| formula | symmetry | system | theory | remark | result |
|---|---|---|---|---|---|
| KTl2LaS3 | P21/m | - | ML-r²SCAN+rVV10 | - | electron band mass 0.71 m₀ |
| La0.53Hf0.39Si0.08O1.417N0.212 glass | - | - | ML-r²SCAN+rVV10 | a learned potential made the glass | modulus of elasticity in tension 98 GPa |
| film of Ti0.8Cd0.2O1.8 on InAs | - | - | ML-r²SCAN with hybrid band edges | a learned potential made the glass; this method failed a lab check | conduction band offset (Ti0.8Cd0.2O1.8 minus InAs) 2.15 eV |
| AuCsNpTe3 | Cmcm | - | ML-r²SCAN+rVV10 | - | formation enthalpy -1.03 eV/atom |
| Nb3O20TaV4 | Pm | - | ML-r²SCAN | - | formation enthalpy -2.73 eV/atom |
| MgS | Fm-3m | substitutional Li impurity at the Mg site (LiMg), in the growth that favours it most | ML-r²SCAN with HSE06 band edges | further charges may be stable | defect formation energy E^f for a mid-gap Fermi level -0.44 eV |
| CrS4Sb | Cm | at 300 K | ML-r²SCAN+rVV10 | - | lattice thermal conductivity without isotope scattering 17.1 W/mK |
| ErSi2(100) | Fd-3m | - | ML-r²SCAN | - | workfunction 4.06 eV |
| Cu9HoMg2(0001) | R-3m | - | ML-r²SCAN | - | workfunction 3.76 eV |
| Rh(001) bonded to BaO-ended cubic perovskite-structured BaTiO3(001) | - | - | ML-r²SCAN+rVV10 with HSE06 band edges | - | n-SBH 1.50 eV |
| Ba6CrO12Rh2 | P-1 | - | ML-r²SCAN | without LO-TO splitting | top zone-centre optical mode 674 cm⁻¹ |
| Ga(010) bonded to CrB-structured NbB(111) | - | - | ML-r²SCAN+rVV10 | this method failed a lab check | work of separation (WoS) 2.85 J m-2 |